# Approximate values from a learned model for known or invented materials (not first-principles results)

IrZn₄Be₄₂Dy in Pbcm / ML-DFT-r2SCAN / reflectance (dip in reflectance): 50.3 %
La6NRuSn2 in C2/m / ML-DFT-r2SCAN / reflectance (dip in reflectance): 43.2 %
Y₂Ge₃N₄ in Imm2 / ML-DFT-r2SCAN / reflectance (dip in reflectance): 25.2 %
SnHf₃ in Pm-3n / ML-DFT-r2SCAN / reflectance (dip in reflectance): 44.7 %